Output of a DFT surrogate for possibly hypothetical materials

1. ZrSi on AlN(0001): ML-r2SCAN with HSE06 band edges (remark: this method failed a lab check) Schottky barrier Φn 2.51 eV
2. ZrIr2/SiGe (110): ML-r2SCAN with HSE06 band edges (remark: this method failed a lab check) Schottky barrier Φn 0.61 eV
3. Ni2Si/GaN (10-10): ML-r2SCAN with HSE06 band edges (remark: this method failed a lab check) Schottky barrier Φn 0.95 eV
4. ZrC on 4H-SiC(0001): ML-r2SCAN with HSE06 band edges (remark: this method failed a lab check) Schottky barrier Φn 1.80 eV